Rough figures, taken from calculations and perturbed at random

4H-SiC, defect pair of a native C interstitial and an O interstitial (C<sub>i</sub>–O<sub>i</sub>) by approximate HSE06 → transition level ε(2+/+) measured from the VBM 1.34 eV
HfZrO4 (Pc), Ga on Hf's site next to Si on Hf's site, an ordered alloy by approximate HSE06 → E<sub>bind</sub> ((Ga<sub>Hf</sub>-Si<sub>Hf</sub>)<sup>×</sup> from Ga<sub>Hf</sub>′ + Si<sub>Hf</sub><sup>•</sup>, positive means attraction) 0.41 eV
wurtzite AlN (P6<sub>3</sub>mc), defect pair of a Zr-on-Al substitution and a missing Al atom (ZrAl–VAl) by approximate HSE06 → transition level ε(2+/+) measured from the VBM -0.27 eV
zinc-blende CdTe (F-43m), diffusion of interstitial H, -1 charge state by approximate r²SCAN → migration energy (E<sub>m</sub>) for three-dimensional transport 0.62 eV
zinc-blende GaP (F-43m), Te on P's site next to interstitial H by approximate HSE06 (remark: Te_P–H_i(+2) is lower with its parts further apart) → transition level ε(2+/0) measured down from the CBM 2.1 eV
α-Al2O3 (R-3c), La on Al's site next to La on Al's site by approximate HSE06 → E<sub>bind</sub> ((La<sub>Al</sub>-La<sub>Al</sub>)<sup>••</sup> from La<sub>Al</sub><sup>•</sup> + La<sub>Al</sub><sup>•</sup>, positive means attraction) 0.33 eV
zinc-blende AlAs (F-43m), diffusion of interstitial Sb, +1 charge state by approximate r²SCAN → migration energy (E<sub>m</sub>) for three-dimensional transport 0.91 eV
m-ZrO<sub>2</sub>, defect pair of a Cl-on-O substitution and an Y-on-Zr substitution (ClO–YZr) by approximate HSE06 → transition level ε(0/-) measured from the VBM 4.82 eV
wurtzite GaN (P6<sub>3</sub>mc), defect pair of an As-on-N substitution and a Be-on-Ga substitution (AsN–BeGa) by approximate HSE06 (remark: As_N–Be_Ga can rearrange into a lower defect) → E<sub>bind</sub> ((As<sub>N</sub>-Be<sub>Ga</sub>)′ from As<sub>N</sub><sup>×</sup> + Be<sub>Ga</sub>′, positive means attraction) 0.4 eV
hexagonal BN (P6<sub>3</sub>/mmc), diffusion of interstitial Ru, +1 charge state, unpaired electrons: 1 by approximate r²SCAN (remark: If the spin changes on the way, to 3 unpaired electrons, the barrier in r2SCAN could be as low as 1.15 eV; If the spin changes on the way, to 3 unpaired electrons, the barrier in HSE06 could be as low as 1.23 eV) → E<sub>mig</sub> within the (0 0 1) plane 1.22 eV
monoclinic HfO<sub>2</sub>, defect pair of an In-on-Hf substitution and an In-on-Hf substitution (InHf–InHf) by approximate HSE06 → E<sub>bind</sub> (neutral defects, positive means attraction) 1 eV
rutile TiO<sub>2</sub> (P4<sub>2</sub>/mnm), defect pair of a F-on-O substitution and a missing Ti atom (FO–VTi) by approximate HSE06 (remark: sensitive to the host's soft mode; the host may rearrange around F_O–v_Ti(+1); F_O–v_Ti can rearrange into a lower defect) → transition level ε(+/3-) measured down from the CBM 2.33 eV